Values estimated by a neural network (not first-principles results):

| crystal | symmetry | system | functional | surface energy γ [J/m²] |
|---|---|---|---|---|
| PaRu2Al | Fm-3m | (111) surface | ML-DFT-r2SCAN | 1.55 |
| Ti₄Ta₂Zr₃Mg₃N₁₄ | Imm2 | (101) surface | ML-DFT-r2SCAN | 1.54 |
| ZnGa₃Ti₄ | Im3̄m | (100) surface | ML-DFT-r2SCAN | 1.83 |
| BiLi₃O₄ | Pnma | (111) surface | ML-r2SCAN+rVV10 | 0.90 |
| Cr₂Nb₂O₁₁ | Pmn2₁ | (110) surface | ML-DFT-r2SCAN | 0.47 |
| Ce(TeO3)2 | P21/c | (011) surface | ML-DFT-r2SCAN | 0.49 |
| ReZrHo | R3̄m | (011̄8) surface | ML-DFT-r2SCAN | 1.66 |
| GaCoTh | P6₃/mmc | (101̄2) surface | ML-DFT-r2SCAN | 1.22 |
| Bi₅AlCd₂ | Cm | (201̄) surface | ML-DFT-PBEsol | 0.35 |
| Pt₄Ge | I4/m | (100) surface | ML-DFT-r2SCAN | 1.45 |
| InSn | P4/mmm | (102) surface | ML-r2SCAN+rVV10 | 0.47 |
| Sc₂Y₄Te₃S₁₂ | P4/mmm | (112) surface | ML-DFT-r2SCAN | 0.45 |